Machine-learning estimates, not calculations

With ML-predicted HSE06, we obtain for a complex of Sc substituting for Si and an extra Fe atom between lattice sites at nearest-neighbour separation in β-Si3N4 a binding energy (positive if they attract) (Sc_Si(-1) + Fe_i(+2) → Sc_Si–Fe_i(+1)) of 1.81 eV. With surrogate HSE06, we obtain for Si on O's site next to Y on Zr's site in monoclinic ZrO2 [P21/c] a pair binding energy at total charge 0 of 0.55 eV. Calculations on Na at a site normally held by Ga directly beside the In_Ga substitutional defect in zinc-blende GaAs [F-43m] with ML-HSE06 yield a complex binding energy with E_F at mid-gap of -0.05 eV. Calculations on the Cu_Hf-Ti_Hf complex in HfO2 [Pca21] with ML-predicted HSE06 yield a binding energy of the neutral pair of 0.39 eV. Calculations on the nearest-neighbour configuration of Sr substituting for Hf and the K_i defect in HfZrO4 [Pc] (an ordered alloy) with ML-estimated HSE06 yield a charge-conserving binding energy for Sr_Hf(0) + K_i(+1) → Sr_Hf–K_i(+1) of 0.38 eV. With ML-estimated HSE06, we obtain for La at an In site beside C in place of one Ga atom in CuAu-I ordered InGaAs2 (an ordered alloy) a binding energy, neutral complex from neutral partners of 0.34 eV. With surrogate HSE06, we obtain for C on O's site next to Hf on Ge's site in rutile GeO2 a binding energy (positive if they attract) (C_O(-2) + Hf_Ge(0) → C_O–Hf_Ge(-2)) of -0.21 eV. With ML-estimated HSE06, we obtain for a complex of Ga in place of one Si atom and a H interstitial in low quartz (SiO2) a binding energy (positive if they attract) (Ga_Si(0) + H_i(+1) → Ga_Si–H_i(+1)) of 0.66 eV.